# Machine-learning estimates (not first-principles results)

Calculations on Cs8NdMg28Sb7Te23 (#10) with ML-hybrid DFT (HSE06) (remark: 4f levels left out) yield a predicted smallest direct band-gap energy E_g,dir of 1.82 eV.

Calculations on Cs2Pb(OH)6 (#148) (at 300 K) with ML-DFT (r2SCAN) yield a 90% thermal conductivity accumulation frequency of 108 cm⁻¹.

With ML-DFT (r2SCAN), we obtain for a-Fe-Mn-Ta-Mo (18 at.% Mn, 15 at.% Ta and 9 at.% Mo, balance Fe) (remark: a learned potential made the glass) a mean nearest-neighbour bond distance of 2.695 angstrom.

With ML-DFT (r2SCAN), we obtain for Cs3Ba2La2Si2O25 (#139) a spectral reflectance R(λ) at 450 nm of 7.5 %.

With ML-r2SCAN+rVV10, we obtain for glassy tungsten aluminum phosphorus yttrium oxide (W0.42Al0.21P0.18Y0.19O2.31) (remark: a learned potential made the glass) an average cation coordination of 5.02.

With ML-r2SCAN+rVV10, we obtain for Cs2Sc2UO6 (#12) a predicted E_g^SOC of 0.51 eV.

Calculations on the point defect H_i in ZnAl2GeN4 (#121) (in the growth that favours it most) with ML-r2SCAN with HSE06 band edges (remark: further charges may be stable) yield a ΔE_f(q = 0) with the Fermi energy at the VBM of 3.36 eV.

Calculations on Rb2SrF4 (#55) with ML-r2SCAN+rVV10 yield a cohesive energy of 4.49 eV/atom.

With ML-hybrid DFT (HSE06), we obtain for Li2TaN2F (Pmmn) a predicted smallest direct band-gap energy E_g,dir of 2.73 eV.

With ML-r2SCAN+rVV10, we obtain for the interface between Al3Sc(111) and anti-anatase-type Mo2N(101) (remark: this method failed a lab check) a W_ad (capped at 2γ_metal) of 3.07 J/m^2.

Calculations on SrCuBS4 (I-4) (at 300 K) with ML-DFT (r2SCAN) yield an anharmonic linewidth/frequency (heat-capacity-weighted, %) of 4.04.

Calculations on the interface between Co(0001) and δ-MoN-type MoN(0001) with ML-r2SCAN+rVV10 yield an interfacial distance of 1.16 angstrom.

Calculations on Ho4Sc3Zn5Si6Ir7 (Pmn21) with ML-DFT (r2SCAN) yield a spectral reflectance R(λ) at 450 nm of 45.8 %.

With ML-DFT (r2SCAN), we obtain for Mn4Co2Sn5 (#10) a maximum integrated spin magnetization within an atomic sphere of 3.61 Bohr magnetons.

Calculations on Mo4Ir5Zn (#123) with ML-DFT (r2SCAN) yield a tensile modulus of 428 GPa.

With ML-DFT (r2SCAN), we obtain for Si3Al (#194) a spectral reflectance R(λ) at 450 nm of 53.8 %.